A fitted model's guesses for possibly hypothetical materials (not first-principles results):

Calculations on RuAg3O4 (0001) (R32, No. 155) with ML-r²SCAN yield an IP of 5.16 eV. With ML-r²SCAN, we obtain for KRbSe (110) (F-43m, No. 216) an IP of 3.50 eV. Calculations on Cd2Mg2Ag3Tl5K2S14 (010) (C222, No. 21) with ML-r²SCAN yield an IP of 5.26 eV. Calculations on Hf2SiO6 (311) (Pbcn, No. 60) with ML-r2SCAN+U yield an IP of 7.17 eV. Calculations on InPO4 (011) (C2221, No. 20) with ML-r2SCAN+U yield an IP of 8.10 eV. With ML-r²SCAN, we obtain for TaBi2O5F (110) (Pca21, No. 29) an IP of 6.10 eV. With ML-r²SCAN, we obtain for ordered MgTe0.25Se0.75 (0001) (R-3m, No. 166) an IP of 5.31 eV. Calculations on FeSm2MgSe5 (112) (I4/mcm, No. 140) with ML-r²SCAN (remark: 4f levels left out) yield an IP of 5.08 eV.